CuGe<sub>5</sub>Se<sub>4</sub> (I4/mmm)
functional: ML-r²SCAN
imaginary part of the dielectric constant due to interband transitions at 0.5 eV: 34.0

Ca<sub>4</sub>Cd<sub>2</sub>FeSb<sub>2</sub>F<sub>24</sub> (P-3)
functional: ML-r2SCAN+U+rVV10
density ρ: 4.06 g/cc

Sr3YTi14Si2 (P2)
functional: ML-r²SCAN
imaginary part of the dielectric constant due to interband transitions at 1.25 eV: 32.2

LaAu4Zn2 (I4/mmm)
functional: ML-r²SCAN
average speed of sound: 1.54 km s⁻¹

MoO2F5 (Immm)
functional: ML-r2SCAN+U+rVV10
∂E<sub>g</sub>/∂p: -5 meV/GPa

SrTiSn<sub>3</sub> (P6<sub>3</sub>/mmc)
functional: ML-r²SCAN
cohesive energy per atom: 3.69 eV atom⁻¹

GdCoMo<sub>2</sub>O<sub>6</sub> (R3)
functional: ML-HSE06
optical reflectivity at photon energies below E<sub>g</sub>: 0.167

Gd<sub>2</sub>VO<sub>5</sub> (C2/c)
functional: ML-r2SCAN+U
energy advantage of parallel spin alignment over the best alternative arrangement: -2 meV per magnetic atom

CrZrTaS6 (P42nm)
functional: ML-r2SCAN+U and HSE06
intensity of the strongest IR band: 2089 km/mol

TiTaInC (P-3m1)
functional: ML-r²SCAN
elastic modulus c<sub>44</sub>: 107.9 GPa

LaMn<sub>3</sub> (R-3m)
functional: ML-r²SCAN
modulus of elasticity in tension: 79 GPa

Ba<sub>4</sub>AlC<sub>3</sub> (P6<sub>3</sub>/mmc)
functional: ML-r²SCAN
lowest plasmon frequency: 6.6 eV

Hf2RuCoRh2Ir2 (P-4m2)
functional: ML-r²SCAN
elastic modulus c<sub>12</sub>: 161 GPa

NaNdGa<sub>4</sub>S<sub>8</sub> (P-1)
functional: ML-r2SCAN shifted to the HSE06 gap
n<sub>c</sub>(589 nm): 2.37

AgZnSb<sub>3</sub> (Cmcm)
functional: ML-r²SCAN
imaginary part of the dielectric constant due to interband transitions at 0.5 eV: 55

ZnSbAlGa (F-43m)
functional: ML-r²SCAN
imaginary part of the dielectric constant due to interband transitions at 1.25 eV: 36.7